These calculated values have been blurred a little, so none is exact.

If you need the work of separation (WoS) for Pnma SrHfO3(010) on P4mm BaTiO3(100), approximate r2SCAN+rVV10 gives 2.7 J/m2.
Density functional theory with approximate r²SCAN puts the ΔE relative to the closest pair (lowest found, q = -2, d = 4.6 Å) for the Y–N complex (Y(Hf)–N(O)) in m-HfO2 at about -0.31 eV.
For Al0.3125Ga0.6875P0.8125Sb0.1875/GaAs on GaAs(001), the approximate HSE06+SOC conduction band offset Ec(GaAs) − Ec(Al0.3125Ga0.6875P0.8125Sb0.1875) is about -0.01 eV.
This section concerns Cl migration by the vacancy mechanism in ZnSe (F-43m, zinc-blende, on Se's site, paired with a vacancy of Se, charge +3) (remark: The guest and the vacancy have formal charges of one sign, so they may repel, and be kept together only by the definition), whose migration barrier for 3D percolation in approximate r²SCAN is 1.7 eV.
Our approximate r2SCAN+rVV10 with HSE06 band edges estimate of the conduction band offset Ec(BiOBr) − Ec(Sb2Te2Se) for a BiOBr/Sb2Te2Se van der Waals heterostructure is -0.1 eV.
With the approximate r2SCAN+rVV10 with HSE06 band edges functional, the valence band offset Ev(ZrNI) − Ev(WS2) for a WS2/ZrNI van der Waals heterostructure (remark: this method failed a lab check: barrier for holes) works out to 0.3 eV.
Result for S in place of Ge or Si at the interface of Ge on Si0.25Ge0.75(001) (1.59×10¹⁴ per cm²) (remark: the alloy is an ordered stand-in), approximate r²SCAN level, energy difference ΔE (Ge site in the 2nd Si0.25Ge0.75 atomic plane minus main interfacial site): -0.02 eV.
We report the approximate r²SCAN E_f^vac for Al-vacancy-assisted migration of Al-site Re in Al (Fm-3m, cubic, fcc) (remark: The lowest form has the vacancy as far from the guest as the definition allows, so they may repel, and be kept together only by the definition) as 0.8 eV.
For the pair binding energy for F(O)^+ + O(i)^+ → (F(O)-O(i))^2+ (energy released on pairing) of F on O's site next to interstitial O in cubic Y2O3 (Ia-3) (remark: the host may rearrange around F_O–O_i(+2)), approximate r²SCAN yields -0.60 eV.
For the Ge–Cl complex (Ge(Ga)–Cl(O)) in β-Ga2O3, the approximate HSE06 pair binding energy for Fermi energy at mid-gap (energy released on pairing) is about -0.55 eV.
Q: What is the approximate r²SCAN segregation energy E_seg from the In0.5Al0.5As interior for selenium substituted for arsenic at the interface of In0.5Al0.5As grown on In0.5Ga0.5As(001) (0.72 × 10¹⁴ atoms per square centimeter)? A: -0.12 eV.
